Predictions of a model fitted to DFT for possibly hypothetical materials.

| crystal | symmetry | theory | remark | result |
|---|---|---|---|---|
| crystalline Ti3AlN4/amorphous ZrO2 stack | - | ML-r2SCAN | a learned potential made the glass; this method failed a lab check | eWF 3.61 eV |
| magnesium fluoride (MgF2) | No. 164 | ML-r2SCAN | - | shear modulus G 30.7 GPa |